Surrogate-model predictions

{"compound": "AlAs", "space_group": "F-43m", "system": "Ni migration by the interstitial mechanism, zinc-blende, charge +2", "method": "estimated DFT (r2SCAN)", "migration barrier [eV]": 0.67}
{"compound": "tetragonal tin monoxide", "space_group": "#129", "system": "Geᵢ diffusion, 2+ charge state", "method": "estimated hybrid DFT (HSE06)", "migration barrier [eV]": 0.96}
{"compound": "β-gallium oxide", "space_group": "#12", "system": "tellurium–vacancy pair moving on the oxygen sublattice, neutral charge state", "method": "estimated DFT (r2SCAN)", "migration barrier [eV]": 3.59}
{"compound": "bixbyite scandium oxide", "space_group": "#206", "system": "Sᵢ diffusion, 2- charge state", "method": "ML-DFT (r2SCAN)", "migration barrier [eV]": 1.87}